A fitted model's guesses for possibly hypothetical materials (not calculations):

ML-r2SCAN+U run on triclinic PdAl2V3(PO4)6 (space group P1, triclinic) finished: conduction-band effective mass = 22 m_e
ML-G0W0 with spin-orbit coupling run on Mg2GaSbTe2 (space group P63mc) finished: estimated electronic band gap = 1.6 eV